BaAl2Cl8 [P2/c] by ML-r2SCAN+rVV10 => highest longitudinal phonon frequency at gamma 546 cm-1
AlMoO4 [No. 60] by ML-r2SCAN+U => hydrostatic bulk modulus 241 GPa
Ce3Ga4Si12 [No. 194] by ML-r2SCAN => reflectance (550 nm) 58 %
CaGa2Nb3 [No. 65], neutral vacancy on the niobium sublattice (VNb) by ML-r2SCAN => change of the net moment by a vacancy 0.00 μB
RhMn4P2 [No. 58] by ML-r2SCAN => largest atomic moment 3.6 μB
MgZn3S4 [I-42m] by ML-r2SCAN+rVV10 shifted to the HSE06 gap => direct absorption at 589 nm 0 per μm
MgHfRuGa [No. 216] by ML-r2SCAN => states at the Fermi level 0.56 per eV per atom
Pb2HfO4 [Aea2] by ML-r2SCAN + SOC => r2SCAN gap with the coupling 2.4 eV